# Approximate values from a learned model for materials that may not exist

crystal, symmetry, case, functional, result
KCuO2 (potassium cuprate(III)), "C2/m, monoclinic", T/K = 300, ML-r2SCAN, frequency below which phonons contribute 90% of κL 288 1/cm
EuCo2Ir3 intermetallic, "P42/mnm, tetragonal", -, ML-r2SCAN, elastic constant C66 82.4 GPa
ZnMn2AlO6 (zinc manganese aluminum oxide), "P1, triclinic", -, ML-r2SCAN+U, elastic constant C12 167 GPa
Cs2ZrI2Br4, I4/mmm, -, ML-r2SCAN+rVV10, ΔE to next CB 0.02 eV
NbNi6Sb, P-3, -, ML-r2SCAN, free-carrier plasma energy without interband screening 2.75 eV
Ba3Ca4Y2Se5O5, "P31m, trigonal", -, ML-r2SCAN, magnetic moment per atom 0.000 μB/atom
TlGaAg2Te2S2, "P1, triclinic", T/K = 300, ML-r2SCAN+rVV10, median phonon lifetime (heat-carrying modes) 9.1 ps
"junction between In0.5Ga0.5Sb and GaP, coherently strained to (001)-oriented In0.625Al0.375As", -, -, ML-HSE06 + spin-orbit coupling, predicted Eg(first layer) 0.303 eV